Surrogate-model predictions

With ML-predicted HSE06, we obtain for the complex formed by a tin-on-hafnium substitution and carbon in an interstitial position in baddeleyite-type HfO2 an E_bind for Sn_Hf^{0} + C_i^{+1} → (Sn_Hf-C_i)^{+1} (isolated defects minus complex) of 0.34 eV.

Calculations on Fe on Ga's site next to Si on As's site in zinc-blende GaAs in F-43m with ML-HSE06 yield an E_bind for Fe_Ga^{0} + Si_As^{-1} → (Fe_Ga-Si_As)^{-1} (isolated defects minus complex) of 0.09 eV.

With ML-estimated HSE06, we obtain for the complex formed by a single vacancy and cobalt in an interstitial position in diamond cubic Si an E_bind for p-type limit, EF = Ev (isolated defects minus complex) of 0.91 eV.

Calculations on the complex formed by a beryllium-on-zinc substitution and a copper-on-zinc substitution in wurtzite ZnO with estimated HSE06 yield an E_bind for EF = Ev + Eg/2 (isolated defects minus complex) of 0.12 eV.

With estimated HSE06, we obtain for the complex formed by a gallium-on-aluminum substitution and a tantalum-on-aluminum substitution in B3 AlAs an E_bind for n-type limit, EF = Ec (isolated defects minus complex) of 0.07 eV.

With surrogate HSE06, we obtain for the complex formed by a tin-on-gallium substitution and a tellurium-on-nitrogen substitution in wurtzite GaN in P6_3mc, No. 186 an E_bind for Sn_Ga^{+1} + Te_N^{+1} + e⁻ → (Sn_Ga-Te_N)^{+1} (isolated defects minus complex) of -0.72 eV.

Calculations on Ta on Al's site next to interstitial Cl in α-Al2O3 in R-3c with ML-estimated HSE06 yield an E_bind for EF = Ev + Eg/2 (isolated defects minus complex) of 1.63 eV.

With ML-predicted HSE06, we obtain for the complex formed by a sodium-on-molybdenum substitution and a niobium-on-molybdenum substitution in 2H-MoS2 an E_bind for neutral defects (isolated defects minus complex) of 0.29 eV.